Surrogate-model predictions

## diamond-cubic Ge, Au at a substitutional site neighboring the Li interstitial
ML-predicted HSE06 results
remark: shallow levels aren't counted
ε(2-/1-) − E_v: 0.73 eV

## Si-I, F interstitial neighboring the Mn interstitial
ML-estimated HSE06 results
E_bind for F_i¹⁻ + Mn_i¹⁺ -> (F_i–Mn_i)⁰ (isolated defects minus complex): 1.3 eV

## monoclinic O2Zr (#14), Ta dopant on a Zr site neighboring a W dopant on a Zr site
estimated HSE06 results
E_bind for Ta_Zr¹⁺ + W_Zr¹⁺ -> (Ta_Zr–W_Zr)²⁺ (isolated defects minus complex): -0.08 eV

## bixbyite In2O3 (#206), P dopant on an In site neighboring a Zr dopant on an In site
ML-predicted HSE06 results
E_bind for P_In²⁺ + Zr_In¹⁺ -> (P_In–Zr_In)³⁺ (isolated defects minus complex): -0.23 eV

## hexagonal BN, C dopant on a N site neighboring an Y dopant on a B site
surrogate HSE06 results
E_bind for n-type limit, E_F = E_c (isolated defects minus complex): -0.02 eV

## trigonal La2O3 (#164), interstitial Ta diffusion, hexagonal, triply positive
estimated r²SCAN results
migration barrier: 1.76 eV

## wurtzite ZnO (P63mc), Lu on Zn's site next to interstitial Zn
ML-estimated HSE06 results
remark: shallow levels aren't counted
ε(1+/3+) − E_v: 2.21 eV

## hafnon (HfO4Si), Ag dopant on a Hf site neighboring a B dopant on a Si site
estimated HSE06 results
E_bind for neutral pair from neutral constituents (isolated defects minus complex): 1.18 eV

## rutile O2Ti (#136), C dopant on an O site neighboring a K dopant on a Ti site
ML-estimated HSE06 results
remark: shallow levels aren't counted
ε(3+/5+) − E_v: 0.95 eV

## low quartz (O2Si), Li interstitial neighboring the Na interstitial
ML-HSE06 results
E_bind for Li_i¹⁺ + Na_i¹⁺ -> (Li_i–Na_i)²⁺ (isolated defects minus complex): -1.1 eV

## wurtzite BeO, Be-site vacancy neighboring the Cu interstitial
ML-predicted HSE06 results
E_bind for n-type limit, E_F = E_c (isolated defects minus complex): -0.42 eV

## monoclinic HfO4Zr (#7), La dopant on a Hf site neighboring a Te dopant on an O site, ordered alloy
estimated HSE06 results
remark: shallow levels aren't counted
ε(1+/3+) − E_v: 1.47 eV

## 4H-CSi, Mn interstitial neighboring the Ni interstitial
ML-predicted HSE06 results
E_bind for Mn_i²⁺ + Ni_i⁰ -> (Mn_i–Ni_i)²⁺ (isolated defects minus complex): 0.77 eV

## cubic CdTe, Mn dopant on a Cd site neighboring a Na dopant on a Cd site
estimated HSE06 results
remark: shallow levels aren't counted
ε(1-/0) − E_v: 0.52 eV

## LaAlO3 (R-3c), Ga migration by the interstitial mechanism, rhombohedral, charge +3
surrogate HSE06 results
migration barrier: 0.89 eV

## tetragonal O4SiZr (#141), Zr-site vacancy neighboring the Na interstitial
ML-estimated HSE06 results
remark: shallow levels aren't counted
ε(3-/1-) − E_v: 1.7 eV